Machine-learning estimates, not calculations

[surrogate r2SCAN] Y3Al5O12 in Ia-3d, C migration by the vacancy mechanism, garnet, on O's site, paired with a vacancy of O, charge -2: rate-limiting migration barrier = 3.56 eV
[estimated HSE06] zinc-blende SiGe, one P atom in place of a host Ge atom and F at a site normally held by Ge on neighbouring sites, an ordered alloy: binding energy (Fermi level at the valence band's top) = -0.21 eV
[ML-estimated HSE06] baddeleyite (ZrO2), single Co interstitial and substitutional Be on the Zr site side by side (remark: shallow levels aren't counted): thermodynamic charge transition level (-1/-2) from the valence band = 4.41 eV
[ML-estimated HSE06] anatase TiO2 in I41/amd, Sc substituting for Ti next to Sc in place of one Ti atom: binding energy evaluated at the conduction band's bottom = -0.16 eV
[ML-estimated HSE06] cubic BN, nitrogen vacancy next to a nickel atom at an interstitial site: fixed-charge binding energy for v_N(-1) + Ni_i(0) → v_N–Ni_i(-1) = 4.28 eV
[ML-estimated HSE06] HfO2 in Pca21, nearest-neighbor pair of strontium substituting for hafnium and bromine at an oxygen site: binding energy associated with Br_O(-1) + Sr_Hf(-2) → Br_O–Sr_Hf(-3) = 0.46 eV
[ML-estimated HSE06] wurtzite GaN, Sn on Ga's site next to Y on Ga's site: Fermi-level-dependent binding energy at the valence band's top = -0.03 eV
[surrogate HSE06] rutile SnO2, Zn occupying one Sn site directly beside a single Ca atom replacing Sn (remark: shallow levels aren't counted): distance of the -2/-3 level below the conduction band = 0.77 eV
[ML-predicted HSE06] wurtzite ZnO in P63mc, Y on the Zn sublattice next to one Sn atom in place of a host Zn atom: association energy for Sn_Zn(+1) + Y_Zn(+1) → Sn_Zn–Y_Zn(+2) = -0.47 eV
[ML-predicted HSE06] tungstenite (WS2) in P63/mmc, Al_W-Mg_W complex: charge-conserving binding energy for Al_W(-1) + Mg_W(-1) → Al_W–Mg_W(-2) = 0.44 eV
[estimated HSE06] α-quartz SiO2, V_O defect adjacent to an interstitial Li atom: binding energy (positive if they attract) (Fermi level at the valence band's top) = -1.63 eV
[surrogate r2SCAN] SiC in P63mc, Sr_C bound to a nearest-neighbour C vacancy, q = 0, 4H: kinetic barrier to long-range diffusion = 4.23 eV
[ML-estimated HSE06] zinc-blende InP in F-43m, Ga at a P site paired with S in place of one P atom (remark: shallow levels aren't counted): transition level for 0/-1 relative to the VBM = 0.88 eV
[estimated HSE06] cubic diamond (C), vacant carbon site next to a N_i interstitial: pair binding energy at total charge +1 = 6.43 eV
[ML-r2SCAN] orthorhombic Si2N2O, Hf interstitial with charge +4: diffusion barrier = 1.55 eV
[ML-estimated HSE06] α-Ge, Li at an interstitial site adjacent to one Li atom in an interstitial position (remark: shallow levels aren't counted): +2/0 thermodynamic level below the CBM = 0.12 eV
[estimated HSE06] GeO2 in P3121, interstitially diffusing P with charge +3, α-quartz: long-range migration barrier = 1.71 eV
[ML-HSE06] β-Ga2O3, Hf_Ga-Mo_Ga complex: pair binding energy (Hf_Ga(+1) + Mo_Ga(+2) → Hf_Ga–Mo_Ga(+3)) = -0.69 eV
[surrogate HSE06] corundum (Al2O3), Li on the Al sublattice and an interstitial C atom side by side: binding energy of the neutral pair = 6.65 eV
[estimated r2SCAN] zinc-blende GaAs, O on interstitial sites carrying total charge 0: long-range migration barrier = 1.82 eV
[ML-estimated HSE06] Hf0.5Zr0.5O2 in hafnia's polar orthorhombic form, with Hf and Zr in alternate (001) planes, nearest-neighbor pair of an O_i interstitial and a P_Zr substitution: binding energy for all-neutral constituents = 2.67 eV
[estimated HSE06] 2H-MoS2, Sc on Mo's site next to a vacancy of Mo: binding energy (positive if they attract) (between neutral defects) = 1.11 eV
[estimated hybrid DFT (HSE06)] cubic yttrium sesquioxide in Ia-3, interstitial vanadium atom adjacent to barium on the yttrium site: binding energy of the complex (Ba_Y′ + vanadium_i^{••} ⇌ (Ba_Y–vanadium_i)^{•}, energy cost of separating the pair) = 0.79 eV
[ML-estimated HSE06] zinc-blende CdTe, interstitial Pt atom in the +2 charge state: migration barrier = 0.88 eV